Machine-learning estimates, not calculations

Crystal; Symmetry; System; Method; Remark; Result
monoclinic HfO2; -; Mn_i interstitial beside iodine in place of one oxygen atom; ML-estimated HSE06; -; defect-pair binding energy for I_O(+3) + Mn_i(+5) → I_O–Mn_i(+8) -2.56 eV
diamond cubic Si; Fd-3m; C substituting for Si next to Ag occupying one Si site; ML-predicted HSE06; -; binding energy (positive if they attract) (Fermi level at the valence band's top) 0.72 eV
4H-SiC; -; Li atom at an interstitial site beside Zn on the Si site; ML-estimated HSE06; shallow levels aren't counted; 0/-1 thermodynamic level (from VBM) 0.51 eV
InGaZnO4; P2/m; single Ti atom replacing In adjacent to Sr on the Ga sublattice, an ordered alloy; estimated HSE06; shallow levels aren't counted; +2/+1 charge-state transition energy above the VBM 0.2 eV
bixbyite In2O3; -; nearest-neighbor pair of S substituting for O and Ge on the In site; surrogate HSE06; shallow levels aren't counted; ε(+7/+5) − E_V 0.41 eV
monoclinic ZrO2; -; complex of an As_Zr substitution and a Ta_Zr substitution; surrogate HSE06; shallow levels aren't counted; transition level above valence band (0/-2) 4.4 eV
wurtzite AlN; -; As_N-Be_Al pair; surrogate HSE06; -; binding energy of the -1 complex 0.61 eV
alpha-Al2O3; R-3c; interstitial K adjacent to Fe occupying one Al site; estimated HSE06; -; binding energy at E_F = mid-gap 0.65 eV
C; Fd-3m; first-neighbour pair formed by one Cr atom in an interstitial position and B substituting for C; estimated HSE06; shallow levels aren't counted; location of ε(+1/0) above the valence band edge 3.09 eV
wurtzite GaN; P63mc; Cu interstitial beside Nb replacing a Ga atom; ML-estimated HSE06; shallow levels aren't counted; transition level above valence band (+2/+1) 1.97 eV
HfZrO4; Pc; Fe on Hf's site next to N on O's site, an ordered alloy; surrogate HSE06; -; binding energy for E_F pinned at the conduction band's bottom -0.6 eV
wurtzite ZnO; -; complex of In on the Zn site and substitutional K on the Zn sublattice; surrogate HSE06; -; charge-neutral pair binding energy 2.97 eV
rutile GeO2; P42/mnm; antimony on the germanium site paired with a Fe_i interstitial; estimated HSE06; -; neutral complex dissociation energy 0.16 eV
beta-Ga2O3; -; Mg_Ga-Cr_i pair; surrogate HSE06; shallow levels aren't counted; thermodynamic +3/+2 level above the valence band 0.23 eV
2H-MoS2; -; complex of a vacant S site and a Ni_i interstitial; surrogate HSE06; -; binding energy of the -1 complex 1.35 eV
α-quartz SiO2; -; N_i interstitial beside an extra, interstitial N atom; ML-estimated HSE06; -; binding energy of the pair in charge state 0 2.9 eV